These calculated values have been blurred a little, so none is exact

Within approximate HSE06, indium substituting for hafnium paired with zirconium at a hafnium site in monoclinic HfO2 is found to have a fixed-charge binding energy (q = 0) of -0.39 eV.